Please note that all values here are machine-learned estimates of the indicated method's results, not actual calculations or measurements. Some random noise has been added.

Result for a defect pair in rutile GeO2 with substitutional Si on the O site next to one S atom in an interstitial position, ML-HSE06 level, pair binding energy (energy of the isolated neutral defects minus that of the neutral pair): about 4.7 eV.
For one Na atom in an interstitial position directly beside one In atom in place of a host Zn atom in ZnSe (F-43m), the ML-HSE06 neutral-pair binding energy is about 0.40 eV.
With the ML-HSE06 functional, the pairing energy (isolated neutral defects minus neutral pair, positive if bound) for one Sn atom in place of a host Y atom paired with the Ag_i defect at nearest-neighbour distance in bixbyite Y2O3 works out to 0.4 eV.
For a complex of one Cr atom in place of a host Ga atom and Al at an interstitial site at nearest-neighbour separation in crystalline InGaZnO4, with Ga and Zn ordered in rows, the association energy (energy released on pairing, with all species neutral) expected from ML-HSE06 is -0.3 eV.
In this work, the pair stabilization energy (energy saved by combining two neutral defects into a neutral complex) for one S atom in an interstitial position and the As_Sb substitutional defect on neighbouring sites in GaSb (F-43m) at the ML-HSE06 level is 0.25 eV.
Evaluating the neutral-state binding energy for one Pd atom in place of a host Te atom next to a single Co adatom in monolayer MoTe2 with ML-HSE06 gives 0.9 eV.
For reference, the ML-HSE06 neutral-pair binding energy for C at a site normally held by As paired with the Ta interstitial at nearest-neighbour distance in zinc-blende AlAs is 2.5 eV.
ML-HSE06 | the first-neighbour pair formed by the W vacancy and Mg substituting for W in WS2 (P63/mmc) (remark: all defects neutral) | defect-pair binding energy | 0.5 eV
The binding energy for an interstitial Co atom adjacent to In occupying one Hf site in HfO2 (Pca21) (remark: all defects neutral), according to ML-HSE06, is 5.4 eV.
The table lists the ML-HSE06 neutral-state binding energy for substitutional Br on the C site next to the Na interstitial in 3C-SiC as about 0.9 eV.
At the ML-HSE06 level, the pair dissociation energy (energy needed to split the neutral pair into isolated neutral defects) for Ca substituting for La paired with C at a site normally held by O at nearest-neighbour distance in La2O3 is 0.8 eV.
System: a single Sc atom replacing Be immediately neighbouring Mg occupying one Be site in wurtzite BeO; functional: ML-HSE06; neutral binding energy (referenced to the two isolated neutral defects, positive if pairing is favoured): 0.8 eV.
For the pair binding energy of a complex of Zr occupying one Ga site and the Li_i defect at nearest-neighbour separation in In0.5Ga0.5As, with In and Ga in alternate (001) planes (the real alloy is mostly random) (remark: all defects neutral), ML-HSE06 yields 0.11 eV.
In the ML-HSE06 description of the product of a single Hf interstitial falling into an empty Zn lattice site in ZnS, the neutral-pair binding energy (positive when the pair is more stable than its separate neutral parts) is 6.9 eV.
